crystal, symmetry, functional, elastic constant C11 [GPa]
Pd4Au3Sn, #166, ML-r²SCAN, 223
Pu3Bi3PtI10, Cmmm, ML-r²SCAN+rVV10, 35
Y2HfNbGaPC2, P3m1, ML-r²SCAN, 255
La3Zn2Ge3, #63, ML-r²SCAN, 128
V14PdRh, #111, ML-r²SCAN, 305
Hf2CrB6, P6/mmm, ML-r²SCAN, 602
CaMg(SO4)2, #12, ML-r²SCAN+U, 115
Na3BO3, #176, ML-r²SCAN, 102